Machine-learning estimates, not calculations

Zr$_5$Si$_3$ (10-10) on Na$_2$O (110)
functional: ML-predicted r2SCAN+rVV10
remark: this method failed a lab check: work of separation
ideal work of separation (W$_{sep}$): 2.19 J/m^2

Im-3m Mo(100) on Pm-3m MgAg(100)
functional: ML-predicted r2SCAN+rVV10
ideal work of separation (W$_{sep}$): 3.6 J/m^2

Cmcm ZrGe2(001) on Pm-3m TmMg(100)
functional: ML-predicted r2SCAN+rVV10
ideal work of separation (W$_{sep}$): 2.69 J/m^2

Re (0001) on Si$_2$CN$_4$ (100)
functional: ML-predicted r2SCAN+rVV10
remark: this method failed a lab check: work of separation
ideal work of separation (W$_{sep}$): 2.17 J/m^2

HfB$_{12}$ (110) on CsBr (110)
functional: ML-predicted r2SCAN+rVV10
remark: this method failed a lab check: work of separation
ideal work of separation (W$_{sep}$): 0.82 J/m^2

rhombohedral RbLaS₂(101̄1)/orthorhombic SnS(100) stack
functional: ML-predicted r2SCAN+rVV10
ideal work of separation (W$_{sep}$): 0.32 J/m^2

Ca$_2$V$_2$O$_7$ (100) on BaTe (100)
functional: ML-predicted r2SCAN+rVV10
ideal work of separation (W$_{sep}$): 0.99 J/m^2

ZrSiSe (001) on CaTiO$_3$ (010)
functional: ML-predicted r2SCAN+rVV10
remark: this method failed a lab check: work of separation
ideal work of separation (W$_{sep}$): 0.47 J/m^2

TiW (100) [bcc (100)] on YNi$_2$ (100)
functional: ML-predicted r2SCAN+rVV10
ideal work of separation (W$_{sep}$): 3.88 J/m^2

Cd(0001) on LiYF4(112) (scheelite structure)
functional: ML-predicted r2SCAN+rVV10
remark: this method failed a lab check: a work of adhesion's change between two substrates
separation work: 0.32 J/m^2

CuTe (001) on Rh (111)
functional: ML-predicted r2SCAN+rVV10
ideal work of separation (W$_{sep}$): 1.66 J/m^2

Ni$_3$B (001) on CdO (100)
functional: ML-predicted r2SCAN+rVV10
remark: this method failed a lab check: work of separation
ideal work of separation (W$_{sep}$): 2.68 J/m^2

Ca (111)/CuAl2-type Ta$_2$B (101)
functional: ML-predicted r2SCAN+rVV10
remark: this method has passed no lab check, and failed one on pairs that react
separation work: 2.3 J/m^2

YGe$_3$ (001) on Pb (111)
functional: ML-predicted r2SCAN+rVV10
ideal work of separation (W$_{sep}$): 1.14 J/m^2

Fm-3m DyH2(111) on Pbcn Mo2C(101)
functional: ML-predicted r2SCAN+rVV10
ideal work of separation (W$_{sep}$): 2.94 J/m^2

InAs (100) on AgAlSe$_2$ (101)
functional: ML-predicted r2SCAN+rVV10
ideal work of separation (W$_{sep}$): 0.87 J/m^2